{"formula": "ZnTl2TeSe3", "sg": "P1", "xc": "ML-r2SCAN and r2SCAN+rVV10", "static k value": 16.5}
{"formula": "Ga₄Sc₂Ba₆O₁₅", "sg": "P2/c, No. 13", "xc": "ML-r2SCAN meta-GGA", "static k value": 19.6}
{"formula": "ULi₁₂N₆", "sg": "R-3, No. 148", "xc": "ML-r2SCAN meta-GGA", "static k value": 13.7}
{"formula": "ordered Rb₀.₅Na₀.₅MoO₂", "sg": "C2/m, No. 12", "xc": "ML-PBEsol+U", "static k value": 10.0}
{"formula": "C₁₈H₄N₂O₄", "sg": "Pc, No. 7", "xc": "ML-r2SCAN meta-GGA", "static k value": 5.11}
{"formula": "Sr₂AsCuS₅", "sg": "Pnma, No. 62", "xc": "ML-r2SCAN meta-GGA", "static k value": 12.0}
{"formula": "CdCaSrBa₃Te₆", "sg": "C2/m, No. 12", "xc": "ML-r2SCAN and r2SCAN+rVV10", "static k value": 13.9}
{"formula": "Pd₂CoCaO₆", "sg": "C2/c, No. 15", "xc": "ML-r2SCAN+U, with HSE06's ε∞", "static k value": 12.4}
{"formula": "Pb₂Al₂NaK₃O₉", "sg": "P2₁, No. 4", "xc": "ML-r2SCAN meta-GGA", "static k value": 9.3}
{"formula": "Al₄Li₂O₇", "sg": "P-1, No. 2", "xc": "ML-r2SCAN meta-GGA", "static k value": 10.2}
{"formula": "ZnCdMgO₃", "sg": "Pna2₁, No. 33", "xc": "ML-PBEsol+U", "static k value": 8.6}
{"formula": "FeGaN₂", "sg": "P2₁/c, No. 14", "xc": "ML-r2SCAN meta-GGA", "static k value": 15.2}